{"compound": "orthorhombic InSe", "space_group": "Pnnm, no. 58", "system": "Mn dopant on an In site (Mn(In))", "method": "an ML model of the study of a defect (r2SCAN, against HSE06's band edges)", "remark": "further charges may be stable", "defect formation energy at mid-gap under the most favorable growth conditions [eV]": 1.0}
{"compound": "interface between crystalline V3TaN4 and a-ZrO2", "method": "ML-r²SCAN", "remark": "a learned potential made the glass", "unrelaxed work of adhesion [J/m²]": 2.1}
{"compound": "amorphous Sb23Si5Te65S7", "method": "ML-r2SCAN+rVV10", "remark": "a learned potential made the glass", "formation energy [eV per atom]": 0.0}
{"compound": "orthorhombic Hf6V6Sb3As2P", "space_group": "Pnma, no. 62", "method": "ML-r²SCAN", "predicted band gap [eV]": 0.0}
{"compound": "amorphous Fe83Co8B4P5", "method": "ML-r²SCAN", "remark": "a learned potential made the glass", "mass density ρm [g/cm3]": 7.5}
{"compound": "film of NiZn on AlN(000-1)", "method": "ML-r2SCAN with HSE06 band edges", "remark": "this method failed a lab check", "n-type Schottky barrier [eV]": 3.2}
{"compound": "tetragonal Zn2Pt4CuGe3", "space_group": "P-4m2, no. 115", "method": "ML-r²SCAN", "unscreened plasma frequency [eV]": 5.1}
{"compound": "amorphous Ni48Co28P24", "method": "ML-r²SCAN", "remark": "a learned potential made the glass; the modulus is about 15% above a fully relaxed glass's", "Young modulus [GPa]": 136}
{"compound": "LaLu4Te5", "space_group": "Immm", "method": "ML-r2SCAN+rVV10", "bulk modulus B [GPa]": 71}
{"compound": "MoAgZn2", "space_group": "P4/mmm", "system": "(100) surface", "method": "an ML model of the study of adsorption in HSE06+D4 (starting from r2SCAN's structures)", "HSE06-D4 adsorption energy of N2 [eV]": -0.7}
{"compound": "amorphous Ti51Hf42N7 oxide", "method": "ML-r2SCAN+rVV10", "remark": "a learned potential made the glass", "Young modulus [GPa]": 131}
{"compound": "monoclinic Zr2SiGe2W(11-4) slab", "space_group": "Cm, no. 8", "method": "ML-r²SCAN", "vacuum work function [eV]": 4.2}
{"compound": "triclinic C6H8N12Zn", "space_group": "P-1, no. 2", "method": "ML-r2SCAN+rVV10", "electron effective mass m* [mₑ]": 9}
{"compound": "tetragonal Zn2SnSe4", "space_group": "I-4, no. 82", "system": "N dopant on a Se site (N(Se)), defect formation energy minimized over growth conditions", "method": "ML-r2SCAN+rVV10 with HSE06 band edges", "remark": "further charges may be stable", "energy of defect formation with the Fermi level at the gap centre [eV]": 3.2}
{"compound": "cubic NbC(100) on tetragonal Mo5Si3(110), lattice match 3", "method": "ML-r2SCAN+rVV10", "remark": "this method failed a lab check", "work per unit area to separate the interface into two free surfaces [J/m²]": 3.1}
{"compound": "orthorhombic ordered Ta0.5Nb0.5Au(101) slab", "space_group": "Pmma, no. 51", "method": "an ML model of the study of adsorption in HSE06+D4 (starting from r2SCAN's structures)", "HSE06-D4 Ead of F [eV]": -2.0}